Approximate values from a learned model for possibly hypothetical materials.

AlInGa7Pd3 in Amm2, no. 38 by ML-r²SCAN -> estimated energy band gap 0.0 eV
ScCr6PtTe12 in P-31m, no. 162, (20-21) facet by ML-r²SCAN -> work function φ 5.0 eV
Cd2P2Se6 in C2/m, no. 12 by ML-r2SCAN+rVV10 -> estimated energy band gap 1.6 eV
Al7CrP9 in P-4m2, no. 115 by ML-HSE06+D3 -> static dielectric constant κ 11
YMgIn8GaNi in P-3m1, (10-12) surface by ML-r²SCAN -> γ_surf 0.6 J m⁻²
CuZn(110)/Li3PO4(010) stack by ML-r2SCAN+rVV10 (remark: this method failed a lab check) -> work of separation W_sep 0.5 J m⁻²
CaAgScS3 in P21/m, N on S's site by ML-DD-RSH-CAM (remark: further charges may be stable) -> ε(-/0) − Ev 0.1 eV
CdZn4Se4S in Imm2, no. 44, As substitutional on Se (As_Se) by an ML model of the study of a defect (r2SCAN, against HSE06's band edges, with one trapped carrier's self-interaction removed) (remark: further charges may be stable) -> formation energy of the defect with the Fermi level at mid-gap, under growth conditions that favour it 0.7 eV
amorphous Nb41Te40Zr19 oxide by ML-r2SCAN+rVV10 (remark: a learned potential made the glass) -> gravimetric density 5.0 g/cm3
Sr2ScMg in P4mm, no. 99 by ML-r²SCAN -> formation energy per atom 0.1 eV atom⁻¹
Li2Mg3Si2 in R-3m by ML-r²SCAN -> B0 49 GPa
Ca2NiPt3Sn4 in P2/m, no. 10 by ML-r²SCAN -> estimated energy band gap 0.0 eV
LaScSe3 in Cmcm, no. 63 by ML-r2SCAN+rVV10 -> κL (avg., isotopically pure, 300 K, r2SCAN-BTE) 2.3 W/m·K
InSiCN in Pmn2_1, no. 31, temperature: 300 by ML-r2SCAN+rVV10 -> κL (avg., isotopically pure, 300 K, r2SCAN-BTE) 91 W/m·K
AgPt2S4 in P2/m, no. 10, (11-1) facet, from the bulk band edges by ML-HSE06 -> IP 6.0 eV
Sc6Zn23Ge in Fm-3m, no. 225 by ML-r²SCAN -> estimated energy band gap 0.0 eV
Ag(111)/LaPO4(010) stack by ML-r2SCAN+rVV10 (remark: this method failed a lab check) -> work of separation W_sep 0.5 J m⁻²
TaVSi2O9 in C2, no. 5 by ML-r²SCAN -> formation energy per atom -2.9 eV atom⁻¹
amorphous Ta64Zn36 oxide by ML-r²SCAN (remark: a learned potential made the glass) -> zero-frequency dielectric constant 18
Ca2GaCr3S8 in C2, no. 5 by ML-r2SCAN and HSE06 -> static dielectric constant κ 11
Ni3MnS4 in P-43m by ML-HSE06 -> estimated energy band gap 0.0 eV
amorphous Si52Al44Y4 oxide by ML-r²SCAN (remark: a learned potential made the glass) -> estimated Eg including tail states 4.6 eV
W, isolated Zn impurity by ML-r²SCAN -> solution energy referenced to the solute's elemental chemical potential 1.2 eV
hexagonal Mg(10-10) with an orthorhombic VB(010) overlayer by ML-r2SCAN+rVV10 (remark: this method failed a lab check) -> work of separation W_sep 2.8 J m⁻²